In$_{0.1875}$Al$_{0.125}$Ga$_{0.6875}$As$_{0.625}$P$_{0.375}$/Al$_{0.5}$Ga$_{0.5}$As$_{0.5}$P$_{0.5}$ on Al$_{0.3125}$Ga$_{0.6875}$As(001)
functional: ML-HSE06 with spin–orbit coupling
predicted band gap of In$_{0.1875}$Al$_{0.125}$Ga$_{0.6875}$As$_{0.625}$P$_{0.375}$: 1.6 eV

GaAs/GaSb on GaSb(001)
functional: ML-HSE06 with spin–orbit coupling
predicted band gap of GaAs: 0.23 eV